# Output of a DFT surrogate (not simulated directly)

[ML-DFT (r2SCAN)] Zr₂₆Nb₂C₇ (space group C2/m): daylight through a 10 nm film = 26 %